Values estimated by a neural network:

Ag3Al6Ca4GaSb (P6_3/mmc)
functional: ML-r2SCAN meta-GGA
plasma energy ħω_p: 3.05 eV

Sr3MgSn2 (Ibam)
functional: ML-r2SCAN meta-GGA
remark: without LO-TO splitting
highest-frequency Γ mode without LO–TO splitting: 217 cm-1

rubidium hydroxide (RbOH) (P2_1/m), point defect O_{Rb}
functional: ML-r²SCAN with HSE06 band edges
remark: further charges may be stable
(+1/0) level relative to the valence band maximum: 1.33 eV

CuNa2 (P6_3/mmc), (0001)-oriented surface
functional: ML-r²SCAN+rVV10
work function Φ: 2.77 eV

Sc2Si5W4 (Ibam), (101)-oriented surface
functional: ML-r²SCAN+rVV10
work function Φ: 4.22 eV

KBr (001) (rock salt structure)–K (110) interface
functional: ML-r²SCAN+rVV10
remark: this method failed a lab check
work of separation (WoS): 0.19 J/m^2

PdPt3Sr2 (P6/mmm), (30-31)-oriented surface
functional: ML-RPBE
H adsorption energy (RPBE): -0.67 eV

Ag3PdV (P2_1/m)
functional: ML-r²SCAN+rVV10
shear elastic modulus: 40.7 GPa